To the reader: each result here is what a machine-learned model estimates the named functional would give, not a calculation or measurement. Some random noise has been added.

Turning to Nb on Ge's site next to interstitial Ti in diamond-cubic Ge (Fd-3m), the surrogate HSE06 association energy (energy released on pairing) for neutral pair from neutral constituents amounts to 1.7 eV.
We report the surrogate r2SCAN separation energy per unit area (after relaxation, impurity kept on the side that minimizes the energy) for a film of Cu(111) on NaTaO3(010) with F at 7.8 atoms per nm² at the interface (remark: not checked against measurements) as 0.64 J/m².
Here the pairing energy (neutral pair from neutral constituents, energy cost of separating the pair) for the complex formed by substitutional cobalt on the germanium site and substitutional cobalt on the germanium site in zinc-blende SiGe (atomically ordered alloy) is given by surrogate HSE06 as 0.2 eV.
Question: For a nearest-neighbor Sn_Ge–S_i pair in tetragonal GeO2, what is the binding energy for neutral defects (positive if bound) in surrogate HSE06? Answer: 0.5 eV.
Modelling the Ta(Ge)-Li(Si) complex in zinc-blende Si₀.₅Ge₀.₅ (F4̄3m, ordered alloy) with surrogate HSE06, one finds that the E_bind (energy cost of separating the pair) for neutral defects is 2.4 eV.
In the case of an interface between NiSi and Ge(001) containing substitutional Ga on the Ge site (remark: an idealized interface), the solute segregation energy (energy with the dopant at its preferred interface site less that with it in the semiconductor) from surrogate r2SCAN is -0.4 eV.
The value we adopt for the surrogate r2SCAN work of adhesion (energy per area to part the interface into relaxed surfaces, leaving the impurity where the energy is lower) of Pd(111)/WO3(010) with S at 0.71 monolayer coverage between film and substrate (remark: not checked against measurements) is 0.05 J/m².
Note that the surrogate r²SCAN+rVV10 relaxed separation energy per unit area for the In(101)/Ti5Si3(10-10) interface with 13.2 B atoms per square nanometre (remark: this method has passed no lab check, and failed one on pairs that react) is 1.6 J/m².
The binding energy (positive if they attract) (between neutral defects) obtained with surrogate HSE06 for a Cl dopant on an O site next to an Ag dopant on a Ti site in rutile (TiO$_2$) is 3.6 eV.
For the neutral-pair binding energy for Sc at a site normally held by Mo directly beside the P-on-Se substitution in monolayer MoSe2, the surrogate HSE06 value is about 0.3 eV.
